In place of calculations or measurements, all entries below give a machine-learned model's estimate of what the named method would yield. Some random noise has been added.

In the case of one Ru atom in place of a host Te atom and the Li adatom side by side in monolayer molybdenum ditelluride, the neutral-pair binding energy (positive when the pair is more stable than its separate neutral parts) from ML-estimated DFT-HSE06 is about 1.45 eV.
Based on ML-estimated DFT-HSE06, the binding energy (positive if they attract) (between neutral defects) for the F(O)–Cd(Zr) center in monoclinic zirconium dioxide (P2_1/c) is estimated at 4.83 eV.
With the ML-estimated DFT-HSE06 functional, the E_bind (neutral defects, positive if bound) for a vacancy of O next to N on O's site in cubic Sc2O3 (Ia-3) works out to 2.7 eV.
Based on ML-estimated DFT-HSE06, the binding energy of the complex (positive if bound) for neutral defects for the Bi_O–V_Cu center in cuprite (Cu2O) is estimated at 1.3 eV.
Next is cadmium incorporated on the lanthanum sublattice adjacent to sulfur at an interstitial site in hexagonal La₂O₃, where ML-estimated DFT-HSE06 puts the binding energy of the complex (neutral defects, isolated defects minus complex) at 1.53 eV.
The entry for As on O's site next to interstitial Pd in HfO2 (Pca21) records the ML-estimated DFT-HSE06 pair binding energy for neutral defects (positive = bound) as about 4.2 eV.
The predicted E_bind (positive means attraction) for neutral pair from neutral constituents for a chlorine dopant on an oxygen site neighboring a vanadium interstitial in monoclinic ZrO₂ (No. 14), using ML-estimated DFT-HSE06, is -0.5 eV.
For reference, the ML-estimated DFT-HSE06 pair binding energy for neutral defects (energy released on pairing) for a sodium–oxygen defect pair (Na(i)–O(P)) in zinc-blende GaP (#216) is 0.8 eV.
The ML-estimated DFT-HSE06 association energy for neutral defects (positive = bound) for a pair made of nickel on the titanium site and sodium in an interstitial position in antiferrodistortive strontium titanate is about 3.22 eV.
